Machine-learning estimates, not calculations

{"formula": "Pb(111) on a KTaO3(110) substrate", "xc": "estimated r²SCAN+rVV10", "remark": "this method failed a lab check: a work of adhesion's change between two substrates", "work of separation [J/m²]": 0.44}
{"formula": "orthorhombic PtGe(001) on an orthorhombic La3TaO7(001) substrate", "xc": "estimated r²SCAN+rVV10", "remark": "this method failed a lab check: work of separation", "work of separation [J/m²]": 1.55}
{"formula": "P-3m1 SrZn2P2(10-11) on F-43m CdTe(110)", "xc": "estimated r²SCAN+rVV10", "work of separation [J/m²]": 0.32}
{"formula": "fcc Pt(111) on a hexagonal ScB2(11-20) substrate", "xc": "estimated r²SCAN+rVV10", "work of separation [J/m²]": 5.34}
{"formula": "orthorhombic Nb2C(201) on a tetragonal SrNb4O6(001) substrate", "xc": "estimated r²SCAN+rVV10", "work of separation [J/m²]": 2.5}
{"formula": "orthorhombic Nb2C(011) on a cubic CoGa(110) substrate", "xc": "estimated r²SCAN+rVV10", "work of separation [J/m²]": 2.66}
{"formula": "cubic C(100) on a tetragonal CaMoO4(101) substrate", "xc": "estimated r²SCAN+rVV10", "work of separation [J/m²]": 0.63}
{"formula": "I4/mcm Co2B(101) on Pna21 ZnSiN2(100)", "xc": "estimated r²SCAN+rVV10", "remark": "this method failed a lab check: work of separation", "work of separation [J/m²]": 2.7}
{"formula": "Ba(110) on SiO2(0001) (quartz structure)", "xc": "estimated r²SCAN+rVV10", "remark": "this method failed a lab check: a work of adhesion's change between two substrates", "work of separation [J/m²]": 0.4}
{"formula": "tetragonal AgAlSe2(101) on a cubic ZnFe2O4(100) substrate", "xc": "estimated r²SCAN+rVV10", "work of separation [J/m²]": 1.87}
{"formula": "bcc Ta(110) on a tetragonal ScVO4(110) substrate", "xc": "estimated r²SCAN+rVV10", "remark": "this method failed a lab check: work of separation", "work of separation [J/m²]": 2.49}
{"formula": "fcc Al(110) on a rhombohedral PdCoO2(01-12) substrate", "xc": "estimated r²SCAN+rVV10", "work of separation [J/m²]": 2.6}
{"formula": "hexagonal Ru(10-10) on a tetragonal Hf3Ge(100) substrate", "xc": "estimated r²SCAN+rVV10", "work of separation [J/m²]": 5.03}
{"formula": "Os(0001) on V-ended SrVO3(001) (cubic perovskite structure)", "xc": "estimated r²SCAN+rVV10", "remark": "this method has passed no lab check, and failed one on pairs that react", "work of separation [J/m²]": 1.85}
{"formula": "Co(0001) on a Ti2N(111) substrate", "xc": "estimated r²SCAN+rVV10", "remark": "this method has passed no lab check, and failed one on pairs that react", "work of separation [J/m²]": 3.65}
{"formula": "orthorhombic Ag2SeO4(011) on a cubic InAs(110) substrate", "xc": "estimated r²SCAN+rVV10", "work of separation [J/m²]": 0.93}
{"formula": "CsCl-type TmTl(111) on a trigonal MgI2(0001) substrate", "xc": "estimated r²SCAN+rVV10", "remark": "this method failed a lab check: work of separation", "work of separation [J/m²]": 0.53}
{"formula": "antifluorite Rh2P(111) on a rhombohedral Pt2Te3(0001) substrate", "xc": "estimated r²SCAN+rVV10", "work of separation [J/m²]": 1.63}
{"formula": "tetragonal CoPt(001) on a fcc Th(100) substrate", "xc": "estimated r²SCAN+rVV10", "work of separation [J/m²]": 4.47}
{"formula": "tetragonal TaO2(100) on a rhombohedral MgCN2(01-12) substrate", "xc": "estimated r²SCAN+rVV10", "remark": "this method failed a lab check: work of separation", "work of separation [J/m²]": 1.09}
{"formula": "Fe(110) on a TiSi(001) substrate", "xc": "estimated r²SCAN+rVV10", "remark": "this method has passed no lab check, and failed one on pairs that react", "work of separation [J/m²]": 3.95}
{"formula": "orthorhombic Cu3Ge(001) on a C15 ZrW2(100) substrate", "xc": "estimated r²SCAN+rVV10", "work of separation [J/m²]": 3.76}
{"formula": "rutile IrO2(110) on a monoclinic Pt5Se4(001) substrate", "xc": "estimated r²SCAN+rVV10", "work of separation [J/m²]": 1.08}
{"formula": "Ca(001) on HfSiO4(101) (zircon structure)", "xc": "estimated r²SCAN+rVV10", "remark": "this method failed a lab check: a work of adhesion's change between two substrates", "work of separation [J/m²]": 1.62}
{"formula": "rock-salt NaH(100) on a cubic ZnSe(110) substrate", "xc": "estimated r²SCAN+rVV10", "work of separation [J/m²]": 0.45}
{"formula": "Im-3m Li(111) on P63/mmc MoS2(0001)", "xc": "estimated r²SCAN+rVV10", "remark": "this method failed a lab check: work of separation", "work of separation [J/m²]": 1.23}
{"formula": "hexagonal Tb(10-10) on a hexagonal WC(10-10) substrate", "xc": "estimated r²SCAN+rVV10", "work of separation [J/m²]": 4.26}
{"formula": "Fm-3m Co2FeSi(100) on Pm-3m RbCaF3(100)", "xc": "estimated r²SCAN+rVV10", "remark": "this method failed a lab check: work of separation", "work of separation [J/m²]": 0.91}
{"formula": "Pu2C3-type Y2C3(100) on a cubic LaSe(100) substrate", "xc": "estimated r²SCAN+rVV10", "work of separation [J/m²]": 1.2}
{"formula": "tetragonal Bi2O2Te(112) on a tetragonal RbAgO(110) substrate", "xc": "estimated r²SCAN+rVV10", "work of separation [J/m²]": 0.57}
{"formula": "hexagonal Zn(0001) on a TiSi2(010) (Fddd) substrate", "xc": "estimated r²SCAN+rVV10", "work of separation [J/m²]": 1.97}
{"formula": "P-3m1 Ti2O(0001) on Pm-3m PrHg(110)", "xc": "estimated r²SCAN+rVV10", "work of separation [J/m²]": 2.69}